crystal; symmetry; case; method; remark; result
MnLa2O2Se2; #115; -; ML-r²SCAN; -; hole mass 2.14 mₑ
RuFe2F8; #12; -; ML-r²SCAN+U+rVV10; -; electron band mass 14.3 mₑ
V2FrSbO8; #147; -; ML-r²SCAN; -; ε_∞ (r2SCAN) 3.18
Bi4CdP4S; #160; -; ML-r²SCAN+rVV10; -; E_f -0.09 eV per atom
C14H17NO2; #4; -; ML-HSE; -; estimated bandgap energy 4.68 eV
ordered BeGe0.5Sn0.5P2; #62; -; ML-r²SCAN; without LO-TO splitting; highest-frequency Γ mode without LO–TO splitting 595 1/cm
ordered AgHg0.5Zn0.5Br2; #121; -; ML-r²SCAN; -; hole mass 1.19 mₑ
ordered Na1.5Li0.5ZnF4; #164; -; ML-r²SCAN; -; hole mass 7.0 mₑ
GaRbSe3; #169; selenium-site vacancy, at the allowed chemical potentials that minimize its formation energy; ML-r²SCAN with HSE06 band edges; further charges may be stable; defect formation energy E^f for a mid-gap Fermi level 0.87 eV
tetragonal LaCuOSe (100)/tetragonal MgF2 (110) heterojunction; -; -; ML-r²SCAN+rVV10 with HSE06 band edges; -; valence band step from MgF2 to LaCuOSe 6.28 eV
GaBiS3; #40; -; an ML model of a calculation of effective masses (r²SCAN on HSE06+D3's structure, without spin-orbit coupling); -; average hole effective mass 1.25 mₑ
(205) Mo5RaAs9 surface; #8; -; ML-r²SCAN; -; surface energy per unit area 0.77 J/m²
AcTm3AlSiPt4; #63; -; ML-r²SCAN; -; B_0 112 GPa
Sr5IrIn2; Pbam; -; ML-r²SCAN; -; modulus of rigidity 13.4 GPa
Nb3Os on Si(111), with segregated As; -; -; ML-r²SCAN with HSE06 band edges; this method failed a lab check; electron Schottky barrier 0.37 eV
rhombohedral MoS2 (0001)/tetragonal BiOBr (001) heterojunction; -; -; ML-r²SCAN+rVV10 with HSE06 band edges; -; valence band step from BiOBr to MoS2 2.17 eV
SrPd2Pb2; P4/nmm; neutral Pb vacancy, Pb-rich; ML-r²SCAN; -; formation energy E_f 1.28 eV
CaHf3Zn6Se14; P213; -; ML-HSE; -; ε_∞ 6.96
Re (0001) in contact with Ga2O3 (010) (β-gallia structure); -; -; ML-r²SCAN+rVV10; this method failed a lab check; work of separation 2.47 J/m²
Li5NiO4; Aea2; (111) surface, from the bulk band edges; ML-HSE; -; ionization potential (IP) 4.89 eV
Re (0001) in contact with Mo2B (101) (CuAl2 type); -; -; ML-r²SCAN+rVV10; this method failed a lab check; work of separation 5.25 J/m²
(21-1) AuSnCs2I5Cl2 surface; #2; from the bulk band edges; ML-r²SCAN+rVV10; -; ionization potential (IP) 6.05 eV
In4Al2BeSb2O13; #5; -; ML-HSE; -; ε_∞ 4.18
Zn4Fe2O7; C2/m; -; ML-r²SCAN+U; without LO-TO splitting; highest-frequency Γ mode without LO–TO splitting 677 1/cm
AlTi4C2As; #187; -; ML-r²SCAN; -; B_0 158 GPa
SnTe3O8; #206; interstitial gold, at the allowed chemical potentials that minimize its formation energy; ML-r²SCAN with HSE06 band edges; further charges may be stable; defect formation energy E^f for a mid-gap Fermi level 2.35 eV
Hf3Sr on amorphous SiO2; -; -; ML-r²SCAN; "a learned potential made the glass; this method failed a lab check"; effective work function 2.88 eV
amorphous Sn71Ge15Zn14 oxide; -; -; ML-r²SCAN; a learned potential made the glass; static k value 13.9
PbUV2O9; P21/c; (010) surface; ML-r²SCAN; -; surface energy per unit area 0.36 J/m²
glassy hafnium silicon bismuth oxide (Si/(Hf+Si+Bi) = 0.11, Bi/(Hf+Si+Bi) = 0.06); -; -; ML-r²SCAN+rVV10; a learned potential made the glass; modulus of elasticity 133 GPa
V3Cs4SiTe3I4; #15; -; ML-r²SCAN; -; estimated bandgap energy 0.95 eV
Ag4GaGeF11; #44; -; ML-r²SCAN; -; hole mass 14.3 mₑ